These calculated values have been blurred a little, so none is exact

When the vacancy-Si pair (V_In–Si_In) in bixbyite indium oxide is calculated with approximate HSE (remark: the host may rearrange around Si_In–v_In(+3); v_In(+2) can rearrange into a lower defect; the host may rearrange around v_In(+2)), the pairing energy for Si_In⁺¹ + V_In⁺² -> (Si_In-V_In)⁺³ (energy cost of separating the pair) is 0.65 eV.
We ran approximate HSE on the Te-Si pair (Te_As–Si_In) in CuAu-I ordered In₀.₅Ga₀.₅As (an ordered alloy) and found that its pairing energy for Si_In⁺¹ + Te_As⁺¹ -> (Si_In-Te_As)⁺² (energy cost of separating the pair) is -0.78 eV.
We ran approximate HSE on the Ti-Hf pair (Ti_Zr–Hf_Zr) in monoclinic zirconia and found that its pairing energy for Hf_Zr⁰ + Ti_Zr⁰ -> (Hf_Zr-Ti_Zr)⁰ (energy cost of separating the pair) is 0.14 eV.
When the vacancy-Hf pair (V_O–Hf_La) in A-lanthanum oxide is calculated with approximate HSE (remark: a level of Hf_La(0) may be missing), the pairing energy for neutral pair from neutral constituents (energy cost of separating the pair) is -0.66 eV.
When the Zn-Be pair (Zn_Ga–Be_Ga) in gallium arsenide is calculated with approximate HSE, the pairing energy for Be_Ga⁻¹ + Zn_Ga⁻¹ -> (Be_Ga-Zn_Ga)⁻² (energy cost of separating the pair) is -0.32 eV.
We ran approximate HSE on Ge on Si's site next to a vacancy of C in 4H-SiC (space group P63mc) and found that its pairing energy for Fermi level at the conduction band minimum (energy cost of separating the pair) is 0.42 eV.
When the Sb-S pair (Sb_Si–S_Si) in silicon is calculated with approximate HSE, the pairing energy for neutral pair from neutral constituents (energy cost of separating the pair) is 1.32 eV.
We ran approximate HSE on the Ti-Li pair (Ti_Al–Li_Al) in aluminum nitride and found that its pairing energy for Li_Al⁰ + Ti_Al⁺¹ -> (Li_Al-Ti_Al)⁺¹ (energy cost of separating the pair) is 0.1 eV.